chalcopyrite cadmium silicon phosphide / ML-r²SCAN / direction-averaged phonon thermal conductivity of the isotopically pure crystal at 300 K from the Boltzmann transport equation with r2SCAN 13.6 W/mK
NaAg$_{2}$AcSb$_{2}$ (No. 164) / ML-HSE06 / estimated bandgap energy 0.13 eV
GeO2 (P42/mnm), interstitial H / ML-r²SCAN with HSE06 band edges (remark: further charges may be stable) / (0/+) CTL above the VBM 3.71 eV
Ba$_{5}$In$_{2}$As (213) (No. 140) / ML-r²SCAN+rVV10 / workfunction 2.46 eV